ML estimates for real and hypothetical materials (not calculations).

When the In_Pd–Pd_In double antisite in MgPdIn (Pnma) (charge: 0) is calculated with ML-DFT (r2SCAN), the defect formation energy E_form of a closely spaced antisite pair is 1.26 eV. We ran ML-DFT-PBEsol on a (20-3)-oriented surface of RhZn (C2/m) and found that its surface energy is 1.85 J/m2. We ran ML-r²SCAN with HSE06 band edges on Mo8P5 on top of InAlAs2(001) (remark: this method failed a lab check) and found that its Schottky barrier Φ_n is 0.62 eV. We ran ML-DFT (r2SCAN) on a (21-34)-oriented surface of Mn4Nb2WO12 (R-3) and found that its valence band maximum below the vacuum level is 5.17 eV. We ran ML-r²SCAN, quasi-harmonic to first order on Na7Ge6Pd2O13 (Pmmn) and found that its r2SCAN-calculated average linear thermal expansivity at T = 300 K is 13.8 ppm/K. We ran ML-r²SCAN+U+rVV10 on Mn2(WO3)Br2 (P21/m) (remark: without LO-TO splitting) and found that its ω_max(Γ) is 796 cm⁻¹. We ran ML-DFT (r2SCAN) on the CdNi/a-SiO2 interface (remark: a learned potential made the glass) and found that its work of adhesion W_ad for rigid separation is 0.14 J/m2. We ran ML-r²SCAN+rVV10 on Cs3RbCe2Se6 (C2/m) and found that its E_f is -1.74 eV atom⁻¹.